These calculated values have been blurred a little, so none is exact.

Approximate r2SCAN+rVV10 with HSE06 band edges puts the hole barrier from the film into the substrate for tetragonal Sr₂ZnN₂(001) on hexagonal BaAl₂O₄(0001) at 3.09 eV.
Question: For rhombohedral LaAlO₃(0001) on tetragonal MgF₂(101), what is the hole barrier from the film into the substrate in approximate r2SCAN+rVV10 with HSE06 band edges? Answer: about 3.0 eV.
We report the approximate r2SCAN+rVV10 with HSE06 band edges hole barrier from the film into the substrate for cubic CaF₂(111) on tetragonal BaTiO₃(100) as -3.1 eV.
As for tetragonal PbTiO₃(100) on monoclinic ZnAs₂(100), the hole barrier from the film into the substrate with approximate r2SCAN+rVV10 with HSE06 band edges comes out at about -1.44 eV.
For R-3 ZnPtF6(01-12) on R3m InGaZnO4(11-20), the hole barrier from the film into the substrate expected from approximate r2SCAN+rVV10 with HSE06 band edges is -2.28 eV.
For a system consisting of orthorhombic GeSe(100) on cubic BaF₂(111), the approximate r2SCAN+rVV10 with HSE06 band edges hole barrier from the film into the substrate is 3.93 eV.
When Pnma SnS(100) on F-43m BN(111)B is treated with approximate r2SCAN+rVV10 with HSE06 band edges, the hole barrier from the film into the substrate is 0.72 eV.
Approximate r2SCAN+rVV10 with HSE06 band edges predicts the hole barrier from the film into the substrate for cubic Na₂O(111) on cubic AlP(111)A to be -3.3 eV.
If approximate r2SCAN+rVV10 with HSE06 band edges is used for tetragonal La₂Pd₂O₅(110) on monoclinic SrAl₄O₇(100), the resulting hole barrier from the film into the substrate is 1.76 eV.
